Properties predicted by machine learning (not first-principles results):

When Cu2InCeTe4 (I-42m, no. 121) is calculated with ML-r²SCAN+rVV10, the mean electron mass is 2.8 electron masses.

We ran ML-r²SCAN on amorphous In42Ga32Zn26 oxide (remark: a learned potential made the glass) and found that its static dielectric constant is 14.0.